{"compound": "Pa2TiO6", "space_group": "P-1", "system": "(11-1) surface", "method": "ML-r2SCAN meta-GGA", "surface energy γ [J/m2]": 1.06}
{"compound": "monoclinic HfAs4O6", "space_group": "No. 5", "method": "ML-r2SCAN+U", "bulk modulus B [GPa]": 26.9}
{"compound": "tetragonal KOsBeH7", "space_group": "No. 91", "system": "V_Be", "method": "ML-HSE06 hybrid DFT", "remark": "further charges may be stable", "acceptor ionization energy (0/−1) [eV]": 2.41}
{"compound": "TiO2(100) (P42/mnm) grown on hexagonal MoTe2(0001), lattice match 2", "method": "ML-r2SCAN+rVV10 with HSE06 band edges", "VBO (TiO2 − MoTe2) [eV]": -2.70}
{"compound": "orthorhombic Ca2Al2O5", "space_group": "No. 69", "system": "Si_Al, at the allowed chemical potentials that minimize its formation energy", "method": "ML-r2SCAN with HSE06 band edges", "remark": "further charges may be stable", "formation energy for EF in the middle of the band gap [eV]": -0.07}
{"compound": "rhombohedral RbBaI3", "space_group": "No. 148", "method": "ML-HSE06 hybrid DFT", "estimated E_gap [eV]": 5.04}
{"compound": "RbLuO2(0001) with a Pb(111) overlayer", "method": "ML-r2SCAN+rVV10 with HSE06 band edges", "remark": "this method failed a lab check", "Ec − EF at the interface [eV]": 4.48}
{"compound": "crystalline PtGa/HfO2 gate stack, interfacial oxygen 7 nm⁻²", "method": "ML-r2SCAN meta-GGA", "remark": "a learned potential made the glass; this method failed a lab check", "EWF [eV]": 5.29}